## InGaAs₂ channel with a ScO₁.₀₉N₀.₂₇ dielectric
ML-r²SCAN with hybrid band edges results
remark: a learned potential made the glass; this method failed a lab check
ΔE_c (barrier for electrons): 2.3 eV

## InGaAs₂ channel with an Y₀.₇La₀.₃O₀.₉₁N₀.₃₉ dielectric
ML-r²SCAN with hybrid band edges results
remark: a learned potential made the glass; this method failed a lab check
ΔE_c (barrier for electrons): 1.8 eV

## WSe₂ monolayer channel with a Dy₀.₈Hf₀.₂O₁.₆ dielectric
ML-r²SCAN with hybrid band edges results
remark: a learned potential made the glass; this method failed a lab check; 4f levels left out
ΔE_c (barrier for electrons): 2.6 eV

## amorphous Ti0.8Hf0.2O2 on Ge7Sn
ML-r²SCAN with hybrid band edges results
remark: a learned potential made the glass; this method failed a lab check
ΔE_c (barrier for electrons): 1.6 eV

## GaN channel with a Sc₀.₈Er₀.₂O₁.₅ dielectric
ML-r²SCAN with hybrid band edges results
remark: a learned potential made the glass; this method failed a lab check; 4f levels left out
ΔE_c (barrier for electrons): 1.6 eV

## 4H-SiC channel with a La₀.₉Hf₀.₁O₁.₁₃N₀.₂₈ dielectric
ML-r²SCAN with hybrid band edges results
remark: a learned potential made the glass; this method failed a lab check
ΔE_c (barrier for electrons): -0.1 eV

## InAs channel with an Al₂Si₂O₇ dielectric
ML-r²SCAN with hybrid band edges results
remark: a learned potential made the glass; this method failed a lab check
ΔE_c (barrier for electrons): 4.6 eV

## Si channel with an AlO₁.₂₉N₀.₁₄ dielectric
ML-r²SCAN with hybrid band edges results
remark: a learned potential made the glass; this method failed a lab check
ΔE_c (barrier for electrons): 1.4 eV